ML estimates for materials that may not exist (not first-principles results)

| Crystal | Space group | Theory | Shear modulus [GPa] |
|---|---|---|---|
| Cu₂Li₆TeS₃Cl₂₄ | R3̄ | ML-r2SCAN+rVV10 | 9 |
| V₄CaO₁₀ | Cm | ML-r2SCAN+U | 43 |
| InAuAgLa | F4̄3m | ML-r2SCAN | 16 |
| Ca4GeTe3 | R-3m | ML-r2SCAN+rVV10 | 25 |
| LiMgB₃TiSi₂O₁₂ | P2₁ | ML-r2SCAN | 68 |
| AgBaP | P6₃/mmc | ML-r2SCAN | 36 |
| Ta2P | P4/nmm | ML-r2SCAN+rVV10 | 104 |
| ZnAl₄GeN₆ | Pnnm | ML-r2SCAN+rVV10 | 116 |